Crystal  Symmetry  Theory  Remark  Result
trigonal hafnium cobalt copper bromide (HfCoCuBr)  P3̄m1  ML-r2SCAN  -  ΔEf -0.51 eV per atom
In₀.₁₈₇₅Ga₀.₈₁₂₅As₀.₆₈₇₅Sb₀.₃₁₂₅/HgZnSe (Hg fraction 0.5) heterojunction, coherently strained to (001)-oriented GaSb  -  ML-HSE06 with spin–orbit coupling  this method failed a lab check  valence band offset ΔEv (positive if lower in Hg₀.₅Zn₀.₅Se) 0.70 eV